Estimates, from a fitted model

Columns: ML-estimated band gap [eV]; ML-estimated thermal conductivity κ [W/(m K)]
Rb₂S₃Sb 2.54, 0.84
Li₀.₂Na₀.₈SbS₂ 1.66, 0.98
OsSe₀.₄O₁.₆ 0.77, 19.9
AgAsPbTe₃ 0.50, 0.482
SrLa2O4 5.01, 1.91
In₀.₉₇Ga₀.₀₃P 1.41, 26.3
Cd₀.₉₅Zn₀.₀₅O 2.55, 5.3
Ge₀.₁Sb₀.₉TeRu 0.42, 4.16
ScSe₂ 0.85, 2.59
KGaS₂ (potassium thiogallate) 3.65, 2.77
Ba2ZrIrO6 1.01, 3.90
Br₃S₂₄Sb 2.38, 1.17
HIZn (P4/nmm) 4.33, 1.80
P₆Sr 1.70, 2.81
As₇Ba₃In₄Mg₆P₃ 0.92, 1.45
Cs₂K₂Se₄Ti 2.45, 0.58
AsB₃Ba₆S₁₂ 2.94, 0.86
I₆Rb₂Se 1.27, 0.458
RhGeSe 0.97, 8.8
LaP₂S₇Tl₂ (P2₁/c) 2.77, 0.64
Ag₃Cs₆I₂₀Li₂Sc₃ 2.65, 0.341
Ga₂Se₁.₁₁Te₁.₈₉ 1.34, 1.92
Cr₀.₉₄Pd₀.₀₆Br₂ 2.52, 1.31
BiBr0.19I0.81 0.20, 0.54